A fitted model's guesses for real and hypothetical materials:

| Compound | Method | Remark | Interfacial cleavage energy [J/m²] |
|---|---|---|---|
| Na (110) bonded to rutile-type TiO2 (100) | ML-r²SCAN+rVV10 | this method failed a lab check | 1.1 |
| La (111) bonded to tetragonal zirconia-type ZrO2 (001) | ML-r²SCAN+rVV10 | this method failed a lab check | 1.9 |
| Sr (111) bonded to BaO-terminated BaZrO3 (001) | ML-r²SCAN+rVV10 | this method failed a lab check | 0.7 |
| Ni(111) on WO3(−101) (monoclinic tungsten trioxide structure) | ML-r²SCAN+rVV10 | this method failed a lab check | 0.8 |
| Pt (001) bonded to Al-terminated V2AlC (0001) | ML-r²SCAN+rVV10 | this method failed a lab check | 5.2 |
| La (111) bonded to BeAl2O4 (100) | ML-r²SCAN+rVV10 | this method failed a lab check | 2.0 |
| TiAl (101) bonded to CaWO4 (001) | ML-r²SCAN+rVV10 | this method failed a lab check | 1.4 |
| Ag (111) bonded to ZnWO4 (010) | ML-r²SCAN+rVV10 | this method failed a lab check | 0.7 |
| Sb(0001) on Ni2B(101) (CuAl2 structure) | ML-r²SCAN+rVV10 | this method failed a lab check | 2.0 |
| TiAl(101) on B-ended ScB2(0001) (aluminium diboride structure) | ML-r²SCAN+rVV10 | this method failed a lab check | 5.6 |
| Ca (001) bonded to Si-terminated La2SiO5 (010) | ML-r²SCAN+rVV10 | this method failed a lab check | 0.9 |
| W (110) bonded to Al-terminated LiAlO2 (101) | ML-r²SCAN+rVV10 | this method failed a lab check | 2.1 |